{"compound": "ordered TaGe0.25Si1.75", "space_group": "P3212", "method": "ML-r²SCAN", "imaginary part of the interband dielectric function at 1.5 eV": 16.6}
{"compound": "Zr2Mo4Fe7", "space_group": "R-3m", "method": "ML-r²SCAN", "volume magnetization μ0M [T]": 0.218}
{"compound": "TiO2(101) (rutile structure)/Zn(0001) interface", "method": "ML-r2SCAN+rVV10", "remark": "this method failed a lab check", "interfacial work of adhesion (bounded above by 2γ of the metal) [J/m2]": 0.63}
{"compound": "CdHfCl6", "space_group": "P-31c", "system": "Hf vacancy, in the growth that favours it most", "method": "ML-r2SCAN+rVV10 with HSE06 band edges", "remark": "further charges may be stable", "ΔEf(q = +1) with the Fermi energy at the VBM [eV]": 3.53}
{"compound": "Bi1 Cr1 In2 O6", "space_group": "R3", "method": "ML-r2SCAN+U", "magnon bandwidth [meV]": 1.46}
{"compound": "Ga1 Pd1 Y1", "space_group": "Cmcm", "method": "ML-r²SCAN", "ρλ along the worst axis [×10⁻¹⁶ Ω m²]": 21.4}
{"compound": "La2 Pt3 Zn1", "space_group": "P-3m1", "method": "ML-r²SCAN", "imaginary part of the interband dielectric function at 0.75 eV": 46.9}
{"compound": "Au7 Rh8 Sr7 Ti1 Zn2", "space_group": "C2/m", "method": "ML-r²SCAN", "imaginary part of the interband dielectric function at 0.75 eV": 39.1}
{"compound": "Ge2 La1 Mn1 Nb1", "space_group": "I-4m2", "method": "ML-r²SCAN", "reflectivity (450 nm) [%]": 47.9}
{"compound": "Bi1 F3 La2 Te3", "space_group": "Pcca", "method": "ML-HSE06", "predicted band gap including spin-orbit coupling [eV]": 0.87}
{"compound": "C1 Ca1 Mg2 Si1", "space_group": "I4mm", "method": "ML-r²SCAN", "Fermi-surface rms average of vF [×10⁵ m/s]": 5.68}
{"compound": "Ag2 Au3 Ce3", "space_group": "P63/mcm", "method": "ML-r²SCAN", "fraction of daylight transmitted by a 10-nm-thick film [%]": 32.5}
{"compound": "Sc6SnGe2Se3", "space_group": "C2/m", "method": "ML-r2SCAN+rVV10", "predicted band gap including spin-orbit coupling [eV]": 0.00}
{"compound": "Ba2 O3 Zn1", "space_group": "Cc", "method": "ML-r²SCAN", "hole polaron binding energy [meV]": 263}
{"compound": "La2 O13 Sr9", "space_group": "C2", "method": "ML-r²SCAN", "energy separation to the next conduction band [eV]": 0.09}
{"compound": "O3 Te1", "space_group": "C2/m", "system": "at 300 K", "method": "ML-r²SCAN", "median τph (heat carriers) [ps]": 28.9}